Estimates, from a fitted model

# ML-estimated specific electrical resistance [μΩ cm]; ML-estimated enthalpy of formation [eV/at.]; ML-estimated bulk modulus B [GPa]; ML-estimated microhardness [GPa]
La2Co2In is 160, -0.27, 59, 3.60
Co2Re4O is 90, -0.28, 320, 11.7
Al3Co is 100, -0.40, 121, 6.9
Ca5MnGe3 is 190, -0.62, 51, 3.27
Dy3FeN is 210, -0.77, 86, 5.3
CoNi2O4 is 240, -1.26, 177, 8.3
CaCu2P2 is 42, -0.68, 88, 3.98
Ag4ZrSn2 is 67, -0.20, 92, 2.27
GdB2 (P6/mmm) is 61, -0.66, 149, 11.6
Pt0.16Re0.84 is 25, -0.14, 354, 7.8
TaLiSn is 64, -0.23, 96, 4.13
Nb2.75Ti0.25Sb is 100, -0.35, 167, 7.2
La3Au is 140, -0.46, 39.3, 1.46
CeCo2Ir2C is 80, -0.44, 210, 8.1
Zr3Zn4Ge4 (#71) is 47, -0.58, 110, 4.83
Co2GaGe9 is 54, -0.10, 102, 5.6
Ti2O is 42, -1.96, 191, 9.6
PrSm3Sb5 (P63/mcm) is 110, -1.18, 67, 3.39
KGe8 is 90, -0.05, 52, 3.83
SrSi2Cu is 39, -0.41, 73, 5.8
LaMnGe3 is 120, -0.55, 79, 4.12
Ho3Bi is 140, -0.61, 54, 1.52
YMo2 is 38, 0.01, 150, 5.2
Ti11Sb18 is 100, -0.55, 91, 4.66
Nd3Mn2Se2 is 280, -1.22, 62, 3.37
Cr2Pr3Sb5 is 140, -0.84, 73, 3.39
PbV7 (#200) is 150, -0.04, 159, 5.0
VAl (#63) is 33, -0.26, 131, 4.74
Fe6Mg4AgSbAs6 is 230, -0.35, 81, 4.38
TbSi4Ru9 is 110, -0.47, 238, 9.8
SnNbAs is 240, -0.45, 128, 4.32
Cu6Ir5 is 15, 0.05, 226, 3.28